| crystal | symmetry | system | functional | formation energy of a close antisite pair [eV] |
|---|---|---|---|---|
| SrMg(TeO4)2 | R-3 | paired Mg-on-Sr and Sr-on-Mg antisites, charge: 0 | ML-r2SCAN meta-GGA | 2.60 |